Estimated by a model fitted to DFT

We ran ML-r²SCAN+rVV10 on Pm-3m LaCd(100) on Im-3m Na(100) and found that its W_sep is 0.81 J/m^2.

We ran ML-r²SCAN+rVV10 on the Pd₃S (111)/La₁₀Si₈O₃ (10-10) interface and found that its W_sep is 3.31 J/m^2.

When the TiSe (10-10)/LaZn (110) interface is calculated with ML-r²SCAN+rVV10, the W_sep is 1.48 J/m^2.

We ran ML-r²SCAN+rVV10 on the ScAs (100)/SnTe (111) interface (remark: this method failed a lab check: work of separation) and found that its W_sep is 0.52 J/m^2.

When Cmcm ScGe(001) on Pna21 ZnSiN2(010) is calculated with ML-r²SCAN+rVV10 (remark: this method failed a lab check: work of separation), the W_sep is 2.09 J/m^2.

We ran ML-r²SCAN+rVV10 on the Ba₃In₂O₆ (001)/PrOCl (001) interface and found that its W_sep is 0.5 J/m^2.

When the ScSi (010)/Bi (0001) interface is calculated with ML-r²SCAN+rVV10, the W_sep is 0.92 J/m^2.

We ran ML-r²SCAN+rVV10 on the TaB₂ (0001)/ilmenite-type CaSnO₃ (10-14) interface (remark: this method failed a lab check: work of separation) and found that its W_sep is 2.72 J/m^2.